Surrogate-model predictions

crystal  method  ideal work of separation [J/m²]
cubic MgAu(111) deposited on orthorhombic Ru<sub>5</sub>Si<sub>3</sub>(010)  surrogate r2SCAN+rVV10  2.94